Surrogate-model predictions

{"compound": "Pm-3m RuAl(111) on Fm-3m NaBr(100)", "method": "ML-predicted r²SCAN+rVV10", "remark": "this method failed a lab check: work of separation", "work of separation [J/m2]": 0.7}
{"compound": "cubic PbS (100) with a TaN (10-11) (P-6m2) overlayer", "method": "ML-predicted r²SCAN+rVV10", "remark": "this method failed a lab check: work of separation", "work of separation [J/m2]": 2.8}
{"compound": "cubic LuIr2 (111) with a hexagonal Ti3AlC2 (0001) overlayer", "method": "ML-predicted r²SCAN+rVV10", "work of separation [J/m2]": 5.6}
{"compound": "Y(0001) on Ca-ended CaSnO3(010) (orthorhombic perovskite structure)", "method": "ML-predicted r²SCAN+rVV10", "remark": "this method failed a lab check: a work of adhesion's change between two substrates", "work of separation [J/m2]": 1.8}
{"compound": "Ba (110) bonded to RuO2 (100) (rutile structure)", "method": "ML-predicted r²SCAN+rVV10", "remark": "this method has passed no lab check, and failed one on pairs that react", "work of separation [J/m2]": 3.3}
{"compound": "P-3m1 SrMg2N2(0001) on Fm-3m Rb2PtCl6(111)", "method": "ML-predicted r²SCAN+rVV10", "work of separation [J/m2]": 0.7}
{"compound": "tetragonal BAsO4 (100) with a tetragonal HgCdTe2 (100) [zincblende (110)] overlayer", "method": "ML-predicted r²SCAN+rVV10", "work of separation [J/m2]": 0.4}
{"compound": "Y (0001) bonded to TiSi2 (111) (C54 structure)", "method": "ML-predicted r²SCAN+rVV10", "remark": "this method has passed no lab check, and failed one on pairs that react", "work of separation [J/m2]": 2.9}
{"compound": "C2/m Hf2Te(001) on R-3m Tl2O(0001)", "method": "ML-predicted r²SCAN+rVV10", "remark": "this method failed a lab check: work of separation", "work of separation [J/m2]": 0.6}
{"compound": "cubic BaNbO3 (111) with an orthorhombic CrB (021) overlayer", "method": "ML-predicted r²SCAN+rVV10", "work of separation [J/m2]": 4.2}
{"compound": "orthorhombic LaYO3 (100) with a SiC (110) (F-43m) overlayer", "method": "ML-predicted r²SCAN+rVV10", "work of separation [J/m2]": 2.5}
{"compound": "cubic LiBr (100) with a hexagonal C (0001) overlayer", "method": "ML-predicted r²SCAN+rVV10", "remark": "this method failed a lab check: work of separation", "work of separation [J/m2]": 0.2}